Machine-learning estimates, not calculations

According to surrogate r2SCAN+rVV10, P4/nmm LaCuOSe(100) on Pca21 ZrO2(110) has a work of separation W_sep of 1.41 J m⁻².

At the surrogate r2SCAN+rVV10 level, Pb(001)/LiCl(001) (rock salt type) (remark: this method failed a lab check: a work of adhesion's change between two substrates) shows a work of separation W_sep of 0.27 J m⁻².

According to surrogate r2SCAN+rVV10, a film of orthorhombic VB(010) on orthorhombic TaNi3(100) has a work of separation W_sep of 5.31 J m⁻².

At the surrogate r2SCAN+rVV10 level, a film of Mn5Si3-type Y5Si3(10-10) on cubic LaP(100) (remark: this method failed a lab check: work of separation) shows a work of separation W_sep of 1.7 J m⁻².

At the surrogate r2SCAN+rVV10 level, Na(110)/TiSi(210) (FeB type) (remark: this method has passed no lab check, and failed one on pairs that react) shows a work of separation W_sep of 1.11 J m⁻².

At the surrogate r2SCAN+rVV10 level, Pmmn CuTe(001) on I-42d ZnSiAs2(110) (remark: this method failed a lab check: work of separation) shows a work of separation W_sep of 0.24 J m⁻².

At the surrogate r2SCAN+rVV10 level, Fm-3m TiC(100) on Pm-3n Mo3Ga(100) shows a work of separation W_sep of 3.11 J m⁻².

At the surrogate r2SCAN+rVV10 level, a film of cubic TaIr3(100) on cubic V3Sn(100) shows a work of separation W_sep of 5.15 J m⁻².

At the surrogate r2SCAN+rVV10 level, Ir(001)/LaAlO3(10−14) (rhombohedral perovskite type) (remark: this method failed a lab check: a work of adhesion's change between two substrates) shows a work of separation W_sep of 1.76 J m⁻².

According to surrogate r2SCAN+rVV10, a film of face-centered cubic Au(111) on orthorhombic TaNi3(100) has a work of separation W_sep of 3.53 J m⁻².

At the surrogate r2SCAN+rVV10 level, a film of tetragonal CoPt(100) on monoclinic TaTe2(20-1) shows a work of separation W_sep of 1.74 J m⁻².

According to surrogate r2SCAN+rVV10, a film of hexagonal YB2(10-11) on tetragonal MoO2(001) has a work of separation W_sep of 3.41 J m⁻².